A fitted model's guesses for known or invented materials (not first-principles results)

Task: estimate the ML-r2SCAN result for tetragonal B<sub>2</sub>Fe<sub>5</sub>Hf<sub>2</sub>Nb (P4/mbm).
Answer: Drude plasma frequency 2.05 eV

Q: What does ML-r2SCAN give for cubic IrSnTi<sub>6</sub> (Pm-3)?
A: The Drude plasma frequency is 2.43 eV.

Q: What does ML-r2SCAN give for Cr4AlB5 (Amm2)?
A: The Drude plasma frequency is 2.23 eV.

Task: estimate the ML-r2SCAN result for TlSi15As (P3m1).
Answer: Drude plasma frequency 1.64 eV

Q: What does ML-r2SCAN give for monoclinic Cr<sub>3</sub>Ni<sub>5</sub>Zr<sub>3</sub> (C2/m)?
A: The Drude plasma frequency is 1.86 eV.

Task: estimate the ML-r2SCAN result for orthorhombic Ge<sub>2</sub>Pd<sub>24</sub>Si<sub>6</sub>Y (Pmma).
Answer: Drude plasma frequency 2.79 eV

Q: What does ML-r2SCAN give for monoclinic InNb<sub>4</sub>Sb (C2/m)?
A: The Drude plasma frequency is 3.23 eV.

Q: What does ML-r2SCAN give for tetragonal Cu<sub>5</sub>MnPd<sub>2</sub> (P4/mmm)?
A: The Drude plasma frequency is 5.46 eV.

Q: What does ML-r2SCAN give for hexagonal Au<sub>2</sub>Nb<sub>6</sub>Pt (P-62m)?
A: The Drude plasma frequency is 3.49 eV.

Q: What does ML-r2SCAN give for NiRh6Au5 (Cmmm)?
A: The Drude plasma frequency is 4.64 eV.

Q: What does ML-r2SCAN give for monoclinic Ti<sub>3</sub>Zn<sub>9</sub>Zr (C2/m)?
A: The Drude plasma frequency is 2.68 eV.

Task: estimate the ML-r2SCAN result for orthorhombic Ir<sub>4</sub>MgSi<sub>2</sub>Zn<sub>2</sub> (Cmcm).
Answer: Drude plasma frequency 4.29 eV

Task: estimate the ML-r2SCAN result for tetragonal HfInZr<sub>2</sub> (P4/mmm).
Answer: Drude plasma frequency 3.52 eV

Q: What does ML-r2SCAN give for orthorhombic CGaZr<sub>3</sub> (Cmmm)?
A: The Drude plasma frequency is 3.37 eV.

Task: estimate the ML-r²SCAN+rVV10 result for monoclinic Al<sub>2</sub>Au<sub>4</sub>Ba<sub>3</sub>Rh (C2/m).
Answer: Drude plasma frequency 3.08 eV

Task: estimate the ML-r2SCAN result for Y2GaPd2 (Immm).
Answer: Drude plasma frequency 4.04 eV